Estimates for ideal, clean interfaces

| crystal | functional | ideal work of separation (W_sep) [J/m²] |
|---|---|---|
| iridium(111) [Fm-3m] on a Zr2Se(100) [Pnnm] substrate | estimated r2SCAN+rVV10 | 3.3 |
| SrSn(010) [Cmcm] on a terbium(10-11) [P6_3/mmc] substrate | estimated r2SCAN+rVV10 | 1.2 |